| Formula | Symmetry | System | Method | Remark | Result |
|---|---|---|---|---|---|
| NdAgNi2 | Pnma | - | ML-DFT (r2SCAN) | - | width of the photon-energy range with hyperbolic dispersion 0.000 eV |
| Ag₂BeSiSe₄ | I4̄, No. 82 | Sb substitutional on Ag, at the defect's most favorable μ limit | ML-r2SCAN with HSE06 band edges | further charges may be stable | formation energy (charge -1, Fermi level at VBM) 4.30 eV |
| Sr | P6₃/mmc, No. 194 | (202̄1) surface | ML-DFT (r2SCAN) | - | half the trace of the surface stress tensor (tensile positive) 0.19 N/m |
| barium ditelluride (112) [I4/mcm] on top of CaZn₂P₂(0001) [P3̄m1] | - | - | ML-r2SCAN+rVV10 | - | interface dipole -0.72 eV |